Machine-learning estimates for real and hypothetical materials (not simulated directly).

At the ML-r²SCAN+rVV10 level, Se$_{69}$Al$_{27}$Sb$_4$ glass (remark: a learned potential made the glass) shows a density of 4.03 g/cm³. According to ML-PBEsol + SOC, ZrBeBi$_4$TeSe$_7$ [I$\bar{4}$c2] has a resistivity at 300 K of 95 μΩ cm. According to ML-r²SCAN with hybrid band edges, a Ga$_2$AsP channel with an a-Hf$_{0.7}$Ta$_{0.3}$O$_{2.15}$ dielectric (remark: a learned potential made the glass; this method failed a lab check) has an electron barrier of 1.33 eV. According to ML-r2SCAN meta-GGA, Al$_2$B [P3m1] has a formation energy of 0.03 eV/atom. At the ML model of the study of a defect (r²SCAN, against HSE06's band edges) level, Ta on Sn's site in BeSnSbP [Cc] (remark: further charges may be stable) shows a defect's formation energy in mid-gap, under the growth that favours it of 2.88 eV. According to ML-r2SCAN meta-GGA, PdZn on top of β-Ga$_2$O$_3$(100) has an interface energy of 1.47 J/m². According to ML-r²SCAN+rVV10 with HSE06 band edges, Pm$\bar{3}$m TmTl(100) deposited on P4mm BaTiO$_3$(110) (remark: this method failed a lab check; 4f levels left out) has an electron barrier of 0.03 eV. At the ML-r2SCAN meta-GGA level, WTa$_3$In$_2$ [P4/mmm] shows a bulk modulus of 164 GPa. According to ML-r²SCAN with HSE06's shift, amorphous Ge32In7Sb61 (remark: a learned potential made the glass; this method failed a lab check) has a predicted Tauc gap of 0.27 eV. At the ML-r²SCAN+rVV10 level, the (100) surface of Ca4SnSe5 [C2/m] shows an ionization potential of 4.67 eV. According to ML-r²SCAN+rVV10 with HSE06 band edges, monolayer MoSSe (Se side down) on ZrSiSe (remark: this method failed a lab check) has an electron barrier of 1.35 eV. At the ML-HSE06 hybrid DFT level, a Sb atom occupying a Ge lattice site (Sb$_\text{Ge}$) in GeS$_2$ [I$\bar{4}$2d] (remark: further charges may be stable) shows a transition level above valence band (0/-1) of 1.98 eV. According to ML-r2SCAN meta-GGA, amorphous SiO2/HfO2 with an oxide layer of 50% Ag and 50% Zr (remark: a learned potential made the glass; this method failed a lab check; the HfO2 is largely crystalline) has a threshold shift of -0.677 V. According to ML-r²SCAN with HSE06 band edges, antisite Sr on the Sn sublattice (Sr$_\text{Sn}$) in Sr$_2$SnO$_4$ [Pbam] (in the growth that favours it most) (remark: further charges may be stable) has a formation energy with Fermi level in mid gap of 2.13 eV. At the ML-r²SCAN+rVV10 level, Hg$_8$Cd$_3$MnS$_{12}$ [P1] shows a formation energy of -0.40 eV/atom. According to ML-r2SCAN meta-GGA, Ra$_2$GaTaO$_6$ [P$\bar{3}$m1] has a formation energy of -2.90 eV/atom. At the ML-r2SCAN meta-GGA level, a (101) slab of Na$_4$CoH$_4$Rh [I4/mmm] shows a work function of 2.35 eV. According to ML-r2SCAN meta-GGA, Mg$_3$Ga$_2$S$_6$ [R3] has an electronic permittivity of 4.38. At the ML-r²SCAN+rVV10 level, amorphous Si86N14 oxynitride with 79% N (remark: a learned potential made the glass) shows a formation energy of -1.28 eV/atom. At the ML-r2SCAN meta-GGA level, Hf$_2$Ni on top of CdSe(0001) shows an interface energy of -0.39 J/m². At the ML-r2SCAN meta-GGA level, Ta$_2$W$_3$Si$_{10}$ [Cccm] shows a bulk modulus of 221 GPa. According to ML-r²SCAN+rVV10 with HSE06 band edges, P2$_1$/c Co$_2$Al$_9$(101) deposited on Fd$\bar{3}$m C(111), lattice match 3 (remark: this method failed a lab check) has an electron barrier of 4.25 eV. According to ML-r²SCAN+rVV10, Pt(001) deposited on Y$_2$SiO$_5$($\bar{1}$11) (remark: this method failed a lab check) has a work of separation of 1.34 J/m². At the ML-r2SCAN meta-GGA level, LaBe$_2$Si$_2$ [I4/mmm] (remark: without LO-TO splitting) shows a highest zone-center phonon of 513 cm-1. According to ML-HSE06 + SOC, the Ga$_{0.5}$Al$_{0.5}$Sb/Ga$_{0.375}$In$_{0.625}$As heterojunction, (001) orientation, at the in-plane lattice constant of InAs (remark: this method failed a lab check) has a hole barrier from the first layer into the second of 0.28 eV. According to ML-HSE06 hybrid DFT, RbTa$_3$O$_6$(SeO$_3$)$_2$ [P$\bar{3}$m1] has a predicted band gap of 4.26 eV. At the ML-r²SCAN+rVV10 level, Zn(0001) deposited on corundum-type Al$_2$O$_3$(01$\bar{1}$2) (remark: this method failed a lab check) shows a work of separation of 0.69 J/m². According to ML-r2SCAN meta-GGA, Mo$_{60}$Co$_{25}$Sn$_{15}$ glass (remark: a learned potential made the glass) has a density of 9.59 g/cm³. At the ML-r²SCAN+rVV10 level, Tb$_6$PtI$_{10}$ [P$\bar{1}$] shows a formation energy of -1.53 eV/atom. According to ML-r²SCAN+rVV10, a (01$\bar{1}$2) slab of NaYSe$_2$ [P$\bar{3}$m1] has an ionization potential of 5.28 eV. At the ML model of the study of adsorption in HSE06+D4 (starting from r²SCAN's structures) level, a (210) slab of La$_2$CuScS$_5$ [Pnma] shows an adsorption energy of S by HSE06+D4 of -0.19 eV. At the ML-r2SCAN meta-GGA level, LaIr2Pd3 [P6/mmm] shows a bulk modulus of 178 GPa.